ZrS3 (P21/m), As on S's site
functional: ML-r2SCAN+rVV10 with HSE06 band edges
remark: further charges may be stable
transition level above valence band (0/-1): 1.30 eV

NaPb₂MoF₈(101̄) surface (No. 10), from the bulk band edges
functional: ML-r2SCAN+U
ionization energy: 5.93 eV

film of crystalline Zr₃TiN₄ on a-Al₂O₃
functional: ML-r2SCAN
remark: a learned potential made the glass
unrelaxed work of separation: 1.63 J/m²

ordered Zn₀.₅Cd₀.₅S(100) surface (No. 33), from the bulk band edges
functional: ML-r2SCAN
ionization energy: 6.29 eV

ScNiPt₆ (No. 12)
functional: ML-r2SCAN
estimated band gap: 0.00 eV

ML arsenene in contact with NbN(100)
functional: ML-r2SCAN+rVV10
unrelaxed work of separation: 1.36 J/m²

non-crystalline Ga₃₀In₄Te₆₆
functional: ML-r2SCAN with HSE06's shift
remark: a learned potential made the glass; this method failed a lab check
estimated Tauc gap: 0.84 eV

ordered Ba₁.₇₅Ca₀.₂₅GaMoO₆ (No. 15)
functional: ML-r2SCAN+U
formation energy: -2.67 eV/atom